# Properties predicted by machine learning (not calculations)

[ML-r2SCAN with HSE06 band edges] ScGe/3C-SiC(001) Schottky contact (remark: this method failed a lab check): n-type Schottky barrier = 0.33 eV
[ML-r2SCAN with HSE06 band edges] HfW2/Ge(110) Schottky contact (remark: this method failed a lab check): n-type Schottky barrier = 0.47 eV